Output of a DFT surrogate for real and hypothetical materials (not simulated directly).

BaTiMnIrF12 (C2221) by ML-DFT-r2SCAN (remark: without LO-TO splitting) -> highest phonon wavenumber at q = 0 (without LO–TO splitting) 653 cm^-1
Mg2Cd3Se5 (I-4m2), Co on Mg's site by ML-r2SCAN+rVV10 with HSE06 band edges (remark: further charges may be stable) -> trap level Et − Ev (+1/0) 0.18 eV
Pt₉SnSb₂ (platinum tin antimonide) (P2/m), (1 1 2̄) slab by ML-DFT-r2SCAN -> vacuum work function 5.03 eV
Hf₂Rh₂BiSb (hafnium rhodium bismuth antimonide) (Pm), vacancy on the Hf sublattice, at the allowed chemical potentials that minimize its formation energy by ML-r2SCAN with HSE06 band edges (remark: further charges may be stable) -> defect formation energy at mid-gap 2.16 eV
Bi-II, Al in dilute solid solution by ML-r2SCAN+rVV10 -> solution energy relative to the elemental solute 0.59 eV
YN(100) covered by TiGe₂(001) by ML-r2SCAN+rVV10 (remark: this method failed a lab check) -> work of separation W_sep 1.45 J/m²
YB₃O₆ (Ibam), Zr atom occupying an Y lattice site by ML-DFT-HSE06 (remark: further charges may be stable) -> trap level Et − Ev (+1/0) 4.44 eV
Ca₂ZnN₂ (calcium zinc nitride) (I4/mmm), (2 1 1) slab, from the bulk band edges by ML-DFT-HSE06 -> ionisation energy 3.20 eV